Learned estimates of DFT results for real and hypothetical materials (not calculations):

Formula, Space group, Case, Method, Surface energy [J/m2]
PtH, P63/mmc, (10-10) surface, ML-r2SCAN meta-GGA, 0.77
tetragonal Ir2 Ru1 Zn1 (211) surface, P4/mmm, -, ML-r2SCAN meta-GGA, 2.36
Ba6Sr5Mg2S2O19, Immm, (103) surface, ML-r²SCAN+rVV10, 1.06
Hf4ZrRh, P4/mmm, (212) surface, ML-r2SCAN meta-GGA, 1.88
orthorhombic (NO)(PF₆) (nitrosonium hexafluorophosphate), P2₁2₁2₁, (103) facet, ML-r²SCAN+rVV10, 0.21
orthorhombic Cu2 O4 Sr3 (001) surface, Cmcm, -, ML-r2SCAN meta-GGA, 0.75
Mg8Zn3AlSe12, Cm, (010) surface, ML-r2SCAN meta-GGA, 0.47
tetragonal Ca2 H1 W3 (105) surface, I-4m2, -, ML-r2SCAN meta-GGA, 1.12
Na3LiCd4Al4P8, P1, (101) surface, ML-r2SCAN meta-GGA, 0.62
Gd2SBr2, R-3m, (0001) surface, ML-r²SCAN+rVV10, 0.11
Ca2VLa7P3, I-4m2, (101) surface, ML-r2SCAN meta-GGA, 0.78
cubic Co4 Ge3 Rh2 Sr3 (311) surface, Fm-3m, -, ML-r2SCAN meta-GGA, 0.99
cubic Sb2 Sc1 (110) surface, Fd-3m, -, ML-r2SCAN meta-GGA, 0.48
trigonal Bi1 Cd1 Sb1 Sn1 Te1 Zn1 (0001) surface, P3m1, -, ML-r²SCAN+rVV10, 0.36
TmPd6Bi, Fm-3m, (100) surface, ML-r2SCAN meta-GGA, 1.40
triclinic Al7 Co1 Gd8 O24 (02-3) surface, P-1, -, ML-r2SCAN meta-GGA, 1.62
monoclinic ordered K₃AsTe₀.₅Se₁.₅S₂ (111) surface, P2₁/m, -, ML-r2SCAN meta-GGA, 0.20
monoclinic Rh1 Zn2 (111) surface, C2/m, -, ML-RPBE, 1.08
tetragonal Ba1 Ge1 Pt1 (001) surface, P4mm, -, ML-r²SCAN+rVV10, 0.53
Hf3Mo2Ge3, P63/mcm, (10-12) surface, ML-r2SCAN meta-GGA, 1.96
tetragonal Sc3 Sn1 Te1 (113) surface, P4/nmm, -, ML-r2SCAN meta-GGA, 0.85
Mg5ZrMn2CuPt9, P4/mmm, (102) surface, ML-r2SCAN meta-GGA, 1.70
La3Cu4Ag3Sb5, I4/mmm, (100) surface, ML-r2SCAN meta-GGA, 0.76
cubic C1 Mn1 Ru3 (110) surface, Pm-3m, -, ML-r²SCAN+rVV10, 2.77